Surrogate-model predictions

When CuGaS2(110) (I-42d) grown on PdS(101) (P42/m) is calculated with ML-r2SCAN+rVV10, the work of separation W_sep is 1.06 J m⁻².
We ran ML-r2SCAN+rVV10 on PtIn2(110) (Fm-3m) grown on ZrTe(10-11) (P-6m2) and found that its work of separation W_sep is 1.93 J m⁻².
When Pm-3m Po(100) on Fm-3m PaN(100) is calculated with ML-r2SCAN+rVV10, the work of separation W_sep is 1.64 J m⁻².
We ran ML-r2SCAN+rVV10 on ThTe(110) (Pm-3m) grown on MoO3(100) (Pnma) (remark: this method failed a lab check: work of separation) and found that its work of separation W_sep is 2.65 J m⁻².
When Pm-3m YAg(110) on Pm-3m UO3(110) is calculated with ML-r2SCAN+rVV10 (remark: this method failed a lab check: work of separation), the work of separation W_sep is 2.57 J m⁻².
When SrNb2O6(010) (P21/c) grown on TmNiSb(110) (F-43m) is calculated with ML-r2SCAN+rVV10, the work of separation W_sep is 1.29 J m⁻².
When Fm-3m GeTe(110) on P63mc InN(11-20) is calculated with ML-r2SCAN+rVV10, the work of separation W_sep is 1.06 J m⁻².
When V3B2(201) (P4/mbm) grown on Ge(100) (Fd-3m) is calculated with ML-r2SCAN+rVV10 (remark: this method failed a lab check: work of separation), the work of separation W_sep is 2.89 J m⁻².
We ran ML-r2SCAN+rVV10 on SrHg(111) (Pm-3m) grown on CrB4(100) (Pnnm) and found that its work of separation W_sep is 2.26 J m⁻².
When Fd-3m Pd13Te3(111) on Pm-3m TbHg(111) is calculated with ML-r2SCAN+rVV10, the work of separation W_sep is 3.75 J m⁻².
We ran ML-r2SCAN+rVV10 on AlB2(10-11) (P6/mmm) grown on CdSnAs2(110) (I-42d) (remark: this method failed a lab check: work of separation) and found that its work of separation W_sep is 1.16 J m⁻².
When Zn(0001) (P63/mmc) grown on RbAlF4(100) (P4/mbm) is calculated with ML-r2SCAN+rVV10 (remark: this method failed a lab check: work of separation), the work of separation W_sep is 0.31 J m⁻².
We ran ML-r2SCAN+rVV10 on Li(110) (Im-3m) grown on SrPd2(110) (Fd-3m) and found that its work of separation W_sep is 2.04 J m⁻².
When TaMoN(001) (P4/nmm) grown on BaAg2(112) (Imma) is calculated with ML-r2SCAN+rVV10, the work of separation W_sep is 1.2 J m⁻².
When ScSb(100) (Fm-3m) grown on Cd(0001) (P63/mmc) is calculated with ML-r2SCAN+rVV10, the work of separation W_sep is 0.81 J m⁻².
When P63/mmc Zr(0001) on Fm-3m Ag(100) is calculated with ML-r2SCAN+rVV10, the work of separation W_sep is 3.02 J m⁻².
When Cu3Sn(100) (Pmmn) grown on LaGaO3(110) (Pnma) is calculated with ML-r2SCAN+rVV10 (remark: this method failed a lab check: work of separation), the work of separation W_sep is 0.75 J m⁻².
We ran ML-r2SCAN+rVV10 on PrCd(110) (Pm-3m) grown on Pd2Si(11-21) (P-62m) and found that its work of separation W_sep is 2.59 J m⁻².
When NbAu2(10-11) (P6/mmm) grown on GaN(0001)B (P63mc) is calculated with ML-r2SCAN+rVV10 (remark: this method failed a lab check: work of separation), the work of separation W_sep is 2.33 J m⁻².
When Pm-3m VIr3(110) on Pm-3m SrMg(100) is calculated with ML-r2SCAN+rVV10, the work of separation W_sep is 3.63 J m⁻².
We ran ML-r2SCAN+rVV10 on I4/mcm Zr2Ni(101) on Pnnm In4Se3(010) (remark: this method failed a lab check: work of separation) and found that its work of separation W_sep is 1.99 J m⁻².
When Pd(001) on HfN(001) (rock salt structure) is calculated with ML-r2SCAN+rVV10 (remark: this method has passed no lab check, and failed one on pairs that react), the work of separation W_sep is 4.04 J m⁻².
We ran ML-r2SCAN+rVV10 on Fe(110) (Im-3m) grown on ScAl3(100) (Pm-3m) and found that its work of separation W_sep is 3.77 J m⁻².
When HoMg(110) (Pm-3m) grown on LaPd3(111) (Pm-3m) is calculated with ML-r2SCAN+rVV10, the work of separation W_sep is 2.54 J m⁻².